Estimated by a model fitted to DFT

{"compound": "β-Ga2O3", "system": "Hf on Ga's site next to Si on O's site", "method": "ML-estimated HSE06", "remark": "shallow levels aren't counted", "thermodynamic +3/+1 level above the valence band [eV]": 2.09}
{"compound": "LiTaO3", "space_group": "R3c", "system": "Si on interstitial sites in the -2 charge state, rhombohedral", "method": "ML-estimated r2SCAN", "migration enthalpy [eV]": 1.21}